{"compound": "nickel ultraphosphate", "space_group": "P-43m", "system": "(100) surface plane", "method": "ML-RPBE", "adsorption energy of atomic hydrogen at the GGA-RPBE level [eV]": -0.2}
{"compound": "CsTl3Sn4Se6", "space_group": "R-3", "system": "(0001) surface", "method": "ML-r2SCAN+rVV10", "E_vac − E_VBM [eV]": 3.8}
{"compound": "Co4In4Al5Y3Ba2", "space_group": "Cc", "method": "ML-DFT-r2SCAN", "bulk modulus [GPa]": 60}
{"compound": "Sb (0001)/CaF2 (111)", "method": "ML-r2SCAN+rVV10 with HSE06 band edges", "n-type barrier height [eV]": 4.3}
{"compound": "WLiNaO4", "space_group": "P4_122", "method": "ML-DFT-r2SCAN", "high-frequency dielectric constant": 2.9}
{"compound": "K (110)/NaF (110)", "method": "ML-r2SCAN+rVV10 with HSE06 band edges", "n-type barrier height [eV]": 1.6}
{"compound": "BiNaP2S6", "space_group": "Pm", "method": "ML-r2SCAN+rVV10", "bulk modulus [GPa]": 24}
{"compound": "cubic LaAlO3 (110) covered by rhombohedral RbTmO2 (10-11)", "method": "ML-r2SCAN+rVV10 with HSE06 band edges", "remark": "4f levels left out", "Ev(RbTmO2) - Ev(LaAlO3) [eV]": 0.1}
{"compound": "TiCs2Te3", "space_group": "C2/m", "method": "ML-G0W0 with spin-orbit coupling", "estimated bandgap [eV]": 1.9}
{"compound": "NbH2 on AlP (001)", "method": "ML-DFT-r2SCAN", "interfacial energy σ [J/m^2]": 1.0}
{"compound": "GeSi2P4", "space_group": "C2/m", "system": "(100) surface plane, from the bulk band edges", "method": "ML-DFT-HSE06", "E_vac − E_VBM [eV]": 5.4}
{"compound": "RbPdH·H2Pd", "space_group": "Cmc2_1", "method": "ML-DFT-r2SCAN", "remark": "without LO-TO splitting", "top zone-centre optical mode [cm-1]": 1737}
{"compound": "amorphous hafnium aluminum zirconium oxide (Al/(Hf+Al+Zr) = 0.27, Zr/(Hf+Al+Zr) = 0.05)", "method": "ML-DFT-r2SCAN", "remark": "a learned potential made the glass", "zero-frequency dielectric constant": 17}
{"compound": "amorphous Zr72Pt17W5Cu6", "method": "ML-DFT-r2SCAN", "remark": "a learned potential made the glass", "mass density ρm [g/cm^3]": 8.9}
{"compound": "AlSb0.9375As0.0625/InAs, pseudomorphic on In0.125Al0.875Sb(001)", "method": "ML-HSE06+SOC", "remark": "this method failed a lab check", "Ec(InAs) - Ec(AlAs0.0625Sb0.9375) [eV]": -1.4}
{"compound": "Cd4AsI5", "space_group": "P3m1", "method": "ML-r2SCAN+rVV10", "estimated bandgap [eV]": 1.6}